Estimates, from a fitted model

Columns: ML-estimated band gap [eV]; ML-estimated fusion temperature [K]
GaZnS3 is 3.15, 1200
Zn3B2N4 is 3.16, 1400
IrAsTe (P2_13) is 0.86, 1800
CuC2Se2O6F6 is 3.43, 520
Hg4GeSe6 is 0.95, 950
Fe0.49Ni0.51BiO3 (R3c) is 2.01, 1300
Sb2Ge2SeS4 is 1.51, 820
Tl4Cd0.75Hg0.25I6 is 2.62, 630
ZnNbNO2 is 2.42, 1600
Cd2Si2BiPO10 is 4.04, 1400
Na2ZnSn2Se6 is 2.14, 850
In5.68Sc0.32WO12 is 3.51, 1900
Ru2B2O7 is 1.49, 1500
CsKP2Se8 is 2.29, 730
NiSrSeO is 0.86, 1500
Bi6Y3Eu3Cl4O16 is 2.19, 1500
Ta3KO8 (Cmcm) is 4.09, 1900
ZnH2C2SClN3 is 4.49, 560
CuSnB2O6 is 3.06, 1500
Ba5SiBr6S4 is 3.94, 1200
CAg is 2.09, 1000
GdY2ClO4 (P4/mmm) is 5.05, 2300
ScZr4SrN7 is 2.08, 2400
Sb0.75InAs0.25 is 0.13, 870